Properties predicted by machine learning for known or invented materials (not calculations).

When HfP2O7 [P21] is calculated with ML-r²SCAN, the modulus of elasticity in shear is 40 GPa. When Cd2 Ge1 Mg1 Ni4 [P4/mmm] is calculated with ML-GGA-PBEsol, the modulus of elasticity in shear is 40 GPa.